Surrogate-model predictions

We ran estimated r²SCAN+rVV10 on hexagonal Nb3S4(10-10) on orthorhombic Sc2Se3(001) (remark: this method failed a lab check: work of separation) and found that its work of separation (WoS) is 1.11 J m⁻².

We ran estimated r²SCAN+rVV10 on hexagonal Mg(0001) on tetragonal CoPt(100) and found that its work of separation (WoS) is 3.63 J m⁻².